# A fitted model's guesses for possibly hypothetical materials

[ML-r²SCAN] BaMg4Al5 (P4/mmm): modulus of rigidity = 27.8 GPa
[ML-r²SCAN] Mg₁₀Zn₃In₃ intermetallic (#189): modulus of rigidity = 22.2 GPa
[ML-r²SCAN] ZrHf2Ga4 (I4/mmm): modulus of rigidity = 70 GPa
[ML-r²SCAN] ScAu₄P₂ (scandium gold phosphide) (#65): modulus of rigidity = 22.4 GPa
[ML-r²SCAN] ErFe₂Zn₂C (erbium iron zinc carbide) (#123): modulus of rigidity = 80 GPa
[ML-r²SCAN] Ir₅Al₈ intermetallic (#217): modulus of rigidity = 71 GPa
[ML-r²SCAN] Er₄ZrSc₆In₈Os₂ (#189): modulus of rigidity = 44.7 GPa
[ML-r²SCAN] GeRu₁₅Si₁₆ (#225): modulus of rigidity = 113 GPa